These calculated values have been blurred a little, so none is exact

approximate HSE06 run on Si-I, interstitial C beside N replacing a Si atom finished: stabilization energy of the pair in N_Si(+1) + C_i(0) → N_Si–C_i(+1) = 3.25 eV